{"compound": "arsenic-tellurium-selenium glass (22 at.% As, 18 at.% Te and 60 at.% Se)", "method": "an ML model of a learned potential", "density [g/cm³]": 4.56}
{"compound": "amorphous Ti0.9Y0.1O1.95 on monolayer WS2", "method": "ML-r2SCAN with hybrid band edges", "remark": "a learned potential made the glass; this method failed a lab check", "electron barrier [eV]": 0.18}
{"compound": "β-AlxIn1−xGaO3 (x = 0.5)–β-(AlxGa1−x)2O3 (x = 0.625) heterointerface on a (010) β-Al0.75In0.5Ga0.75O3 substrate", "method": "an ML model of a dielectric-dependent hybrid + spin-orbit coupling", "remark": "this method failed a lab check", "hole barrier from the first layer into the second [eV]": 0.24}
{"compound": "ZrNb3Pd17", "space_group": "Cm", "method": "ML-r2SCAN, quasi-harmonic to first order", "mean linear thermal expansion at 300 K by r2SCAN [10⁻⁶/K]": 10.4}
{"compound": "Gd2Si2O7", "space_group": "C2/m", "system": "Gd on Si's site", "method": "ML-r2SCAN with HSE06 band edges", "remark": "further charges may be stable", "transition level above valence band (+1/0) [eV]": 0.66}
{"compound": "vanadium (V)", "space_group": "Pm-3n", "system": "single silicon impurity atom", "method": "ML-r2SCAN", "heat of solution from its element [eV]": -1.68}
{"compound": "C18H18PN3O4", "space_group": "P1", "method": "ML-r2SCAN+rVV10", "mean electron mass [m_e]": 8.2}
{"compound": "Dy2CuB8O16", "space_group": "P2_1/c", "system": "copper–dysprosium anti-site defect pair, charge: 0", "method": "ML-r2SCAN", "energy to exchange two nearby atoms [eV]": 3.00}
{"compound": "MgAs2S4", "space_group": "Pbam", "method": "ML-r2SCAN+rVV10", "predicted band gap [eV]": 1.38}
{"compound": "KLaTe2 (10-14) covered by PtSi (101)", "method": "ML-r2SCAN+rVV10 with HSE06 band edges", "remark": "this method failed a lab check", "electron barrier [eV]": 0.90}
{"compound": "Bi3SbO7", "space_group": "P-1", "system": "substitutional nitrogen on the oxygen site", "method": "ML-DD-RSH-CAM", "remark": "further charges may be stable", "transition level above valence band (0/-1) [eV]": 1.44}
{"compound": "InxAl1−xAs (x = 0.0625)–Zn0.25Cd0.3125Mg0.4375S0.75Se0.25 heterointerface on a (001) InP substrate", "method": "ML-HSE06 + spin-orbit coupling", "remark": "this method failed a lab check", "electron barrier from the first layer into the second [eV]": -0.24}
{"compound": "SrZrTeO6 (2-1-14) surface", "space_group": "P-31c", "method": "ML-r2SCAN", "surface energy [J/m2]": 0.94}
{"compound": "CuAu (001)/LiF (100) stack", "method": "ML-r2SCAN+rVV10", "remark": "this method failed a lab check", "work of separation [J/m²]": 0.43}
{"compound": "Mg2CuIn8", "space_group": "P4/mmm", "method": "ML-r2SCAN", "bulk modulus [GPa]": 48.4}
{"compound": "Rb2Tl2B4Rh6S11", "space_group": "Pmm2", "method": "ML-HSE06", "predicted band gap [eV]": 0.95}